Estimates for ideal, clean interfaces

| crystal | theory | remark | result |
|---|---|---|---|
| WC-type ZrTe(11-20) deposited on hexagonal Zr5Al3C(10-11) | ML-predicted r2SCAN+rVV10 | - | ideal work of separation (W_sep) 2.28 J/m² |
| tetragonal FePt(001) deposited on tetragonal SrMoO4(001) | ML-predicted r2SCAN+rVV10 | this method failed a lab check: work of separation | ideal work of separation (W_sep) 1.47 J/m² |
| A15 Cr3Si(100) deposited on fcc Al(100) | ML-predicted r2SCAN+rVV10 | - | ideal work of separation (W_sep) 3.54 J/m² |
| tetragonal Ni2B(110) deposited on cubic TiN(100) | ML-predicted r2SCAN+rVV10 | - | ideal work of separation (W_sep) 2.69 J/m² |
| rhombohedral NiS(11-20) deposited on hexagonal Mo2GaC(10-12) | ML-predicted r2SCAN+rVV10 | - | ideal work of separation (W_sep) 2.03 J/m² |
| P4/mmm FePt(001) on Immm LiC(101) | ML-predicted r2SCAN+rVV10 | this method failed a lab check: work of separation | ideal work of separation (W_sep) 2.6 J/m² |
| bcc W(110) deposited on orthorhombic BaPbO3(001) | ML-predicted r2SCAN+rVV10 | this method failed a lab check: work of separation | ideal work of separation (W_sep) 4.19 J/m² |
| P63/mmc MnTe(10-12) on P-3m1 Pr2O2S(01-11) | ML-predicted r2SCAN+rVV10 | - | ideal work of separation (W_sep) 0.59 J/m² |
| orthorhombic Zr3AlN(001) deposited on tetragonal CoGa3(100) | ML-predicted r2SCAN+rVV10 | - | ideal work of separation (W_sep) 2.89 J/m² |
| Aem2 Ta3S2(010) on P63/mmc Cr2AlC(0001) | ML-predicted r2SCAN+rVV10 | - | ideal work of separation (W_sep) 2.18 J/m² |
| orthorhombic V6Si5(010) deposited on cubic Ag2O(100) | ML-predicted r2SCAN+rVV10 | this method failed a lab check: work of separation | ideal work of separation (W_sep) 3.87 J/m² |
| trigonal CaMg2Sb2(0001) deposited on tetragonal LaCuOSe(102) | ML-predicted r2SCAN+rVV10 | - | ideal work of separation (W_sep) 0.86 J/m² |
| hexagonal C(0001) deposited on hexagonal NbN(10-10) | ML-predicted r2SCAN+rVV10 | - | ideal work of separation (W_sep) 0.47 J/m² |
| R-3m Bi3Se4(0001) on P63/mmc PtSn(10-10) | ML-predicted r2SCAN+rVV10 | - | ideal work of separation (W_sep) 0.4 J/m² |
| orthorhombic ScSi(111) deposited on hexagonal Tc(10-11) | ML-predicted r2SCAN+rVV10 | - | ideal work of separation (W_sep) 4.57 J/m² |
| cubic YZn(110) deposited on rhombohedral InF3(0001) | ML-predicted r2SCAN+rVV10 | this method failed a lab check: work of separation | ideal work of separation (W_sep) 2.35 J/m² |
| antiperovskite K3OI(110) deposited on antiperovskite K3AuO(110) | ML-predicted r2SCAN+rVV10 | - | ideal work of separation (W_sep) 0.77 J/m² |
| fcc Ni(100) deposited on c-BN(110) | ML-predicted r2SCAN+rVV10 | this method failed a lab check: work of separation | ideal work of separation (W_sep) 2.5 J/m² |
| cubic ZrRu(100) deposited on wurtz-stannite Cu2HgSiSe4(010) | ML-predicted r2SCAN+rVV10 | this method failed a lab check: work of separation | ideal work of separation (W_sep) 2.54 J/m² |
| trigonal SiTe2(10-10) deposited on monoclinic TaSe3(10-1) | ML-predicted r2SCAN+rVV10 | - | ideal work of separation (W_sep) 0.21 J/m² |
| tetragonal ZnF2(101) deposited on orthorhombic Si2N2O(100) | ML-predicted r2SCAN+rVV10 | - | ideal work of separation (W_sep) 2.71 J/m² |
| anti-ThCr2Si2-type Gd2BiO2(101) deposited on tetragonal Ga2Te5(100) | ML-predicted r2SCAN+rVV10 | this method failed a lab check: work of separation | ideal work of separation (W_sep) 0.63 J/m² |
| tetragonal Ir3Si(101) deposited on tetragonal TiAl(001) | ML-predicted r2SCAN+rVV10 | - | ideal work of separation (W_sep) 5.86 J/m² |
| cubic HfB12(111) deposited on CsCl-type TmTl(111) | ML-predicted r2SCAN+rVV10 | - | ideal work of separation (W_sep) 3.5 J/m² |
| K(110) on ZrSiO4(100) (zircon structure) | ML-predicted r2SCAN+rVV10 | this method failed a lab check: a work of adhesion's change between two substrates | separation work 0.68 J/m² |
| tetragonal Nb21S8(100) deposited on rhombohedral CaGa2As2(11-20) | ML-predicted r2SCAN+rVV10 | this method failed a lab check: work of separation | ideal work of separation (W_sep) 2.15 J/m² |
| Cmcm YSi(010) on P-4m2 AlInAs2(112) [zincblende (110)] | ML-predicted r2SCAN+rVV10 | this method failed a lab check: work of separation | ideal work of separation (W_sep) 1.43 J/m² |
| hexagonal TiSe(10-10) deposited on cubic CoSi2(111) | ML-predicted r2SCAN+rVV10 | - | ideal work of separation (W_sep) 1.39 J/m² |
| cubic HfPdSn(110) deposited on perovskite GdScO3(100) | ML-predicted r2SCAN+rVV10 | - | ideal work of separation (W_sep) 1.81 J/m² |
| fcc Pt(100) deposited on fluorite CaF2(111) | ML-predicted r2SCAN+rVV10 | this method failed a lab check: work of separation | ideal work of separation (W_sep) 0.46 J/m² |
| In(101) on monazite-structured LaPO4(001) | ML-predicted r2SCAN+rVV10 | this method failed a lab check: a work of adhesion's change between two substrates | separation work 0.46 J/m² |
| cubic PtSn2(110) deposited on B2 HoMg(110) | ML-predicted r2SCAN+rVV10 | - | ideal work of separation (W_sep) 2.36 J/m² |